Estimates from a network trained on simulations for real and hypothetical materials

With ML-r²SCAN+rVV10 with HSE06 band edges, we obtain for an orthorhombic Cu3Al(100) contact to orthorhombic LaYO3(100) (remark: this method failed a lab check) an electron Schottky barrier of 2.74 eV.

Calculations on a cubic Ir(111) contact to cubic Tl2PtCl6(100), fit 3 with ML-r²SCAN+rVV10 with HSE06 band edges (remark: this method failed a lab check) yield an electron Schottky barrier of 0.59 eV.

Calculations on P-6m2 TaN(10-10) on P-3m1 CaZn2P2(0001), fit 2 with ML-r²SCAN+rVV10 with HSE06 band edges (remark: this method failed a lab check) yield an electron Schottky barrier of 1.55 eV.

Calculations on a cubic TbMg(100) contact to tetragonal AlGaAs2(100) [zincblende (110)] with ML-r²SCAN+rVV10 with HSE06 band edges (remark: this method failed a lab check; 4f levels left out) yield an electron Schottky barrier of 0.87 eV.

With ML-r²SCAN+rVV10 with HSE06 band edges, we obtain for a hexagonal TaSi2(10-10) contact to cubic CdTe(100) (remark: this method failed a lab check) an electron Schottky barrier of 0.39 eV.

Calculations on an orthorhombic NiSi(111) contact to hexagonal NaO(10-10) with ML-r²SCAN+rVV10 with HSE06 band edges (remark: this method failed a lab check) yield an electron Schottky barrier of 1.48 eV.

Calculations on a tetragonal CrO2(100) contact to cubic MgTe2(100) with ML-r²SCAN+rVV10 with HSE06 band edges (remark: this method failed a lab check) yield an electron Schottky barrier of 1.68 eV.

With ML-r²SCAN+rVV10 with HSE06 band edges, we obtain for a cubic Rh(111) contact to cubic C(111) (remark: this method failed a lab check) an electron Schottky barrier of 4.42 eV.

With ML-r²SCAN+rVV10 with HSE06 band edges, we obtain for a tetragonal TaMoN(001) contact to orthorhombic PtO2(100) (remark: this method failed a lab check) an electron Schottky barrier of 1.10 eV.

Calculations on P4132 Nb3Al2C(110) on Pnma CaSc2O4(001) with ML-r²SCAN+rVV10 with HSE06 band edges (remark: this method failed a lab check) yield an electron Schottky barrier of 1.18 eV.

With ML-r²SCAN+rVV10 with HSE06 band edges, we obtain for a cubic Co(111) contact to monoclinic ScAl3N4(010) [wurtzite (11-20)] (remark: this method failed a lab check) an electron Schottky barrier of 2.40 eV.

With ML-r²SCAN+rVV10 with HSE06 band edges, we obtain for a hexagonal NbAu2(10-10) contact to hexagonal Sc2O2S(0001) (remark: this method failed a lab check) an electron Schottky barrier of 0.65 eV.

With ML-r²SCAN+rVV10 with HSE06 band edges, we obtain for a hexagonal Ti(0001) contact to trigonal AgScSe2(10-10), fit 2 (remark: this method failed a lab check) an electron Schottky barrier of 0.43 eV.

Calculations on a cubic Al(111) contact to monoclinic ZrSe3(001) with ML-r²SCAN+rVV10 with HSE06 band edges (remark: this method failed a lab check) yield an electron Schottky barrier of 0.26 eV.

Calculations on a cubic SrHg(110) contact to tetragonal CaCrO4(101) with ML-r²SCAN+rVV10 with HSE06 band edges (remark: this method failed a lab check) yield an electron Schottky barrier of 0.21 eV.

With ML-r²SCAN+rVV10 with HSE06 band edges, we obtain for an orthorhombic Cu3Al(100) contact to rhombohedral BaTiO3(11-20) (remark: this method failed a lab check) an electron Schottky barrier of 0.18 eV.

With ML-r²SCAN+rVV10 with HSE06 band edges, we obtain for an orthorhombic Ni3B(011) contact to cubic C(100), fit 3 (remark: this method failed a lab check) an electron Schottky barrier of 4.41 eV.

Calculations on a cubic TiN(100) contact to tetragonal AlInP2(001) [zincblende (100)] with ML-r²SCAN+rVV10 with HSE06 band edges (remark: this method failed a lab check) yield an electron Schottky barrier of 0.94 eV.

With ML-r²SCAN+rVV10 with HSE06 band edges, we obtain for an orthorhombic ScSi(010) contact to monoclinic SrGa4O7(110) (remark: this method failed a lab check) an electron Schottky barrier of 0.25 eV.

Calculations on a trigonal Ta2N(11-2-1) contact to trigonal BaMg2P2(10-11) with ML-r²SCAN+rVV10 with HSE06 band edges (remark: this method failed a lab check) yield an electron Schottky barrier of 0.02 eV.

Calculations on a hexagonal TaSi2(10-10) contact to orthorhombic CoAsS(010) with ML-r²SCAN+rVV10 with HSE06 band edges (remark: this method failed a lab check) yield an electron Schottky barrier of 0.73 eV.

Calculations on a trigonal Ta2C(0001) contact to orthorhombic RuGa2(111), fit 3 with ML-r²SCAN+rVV10 with HSE06 band edges (remark: this method failed a lab check) yield an electron Schottky barrier of 0.77 eV.

Calculations on an orthorhombic Mo2C(101) contact to tetragonal AgAlTe2(101) with ML-r²SCAN+rVV10 with HSE06 band edges (remark: this method failed a lab check) yield an electron Schottky barrier of 1.14 eV.

With ML-r²SCAN+rVV10 with HSE06 band edges, we obtain for a hexagonal NbSi2(10-10) contact to cubic CaO(100) (remark: this method failed a lab check) an electron Schottky barrier of 1.53 eV.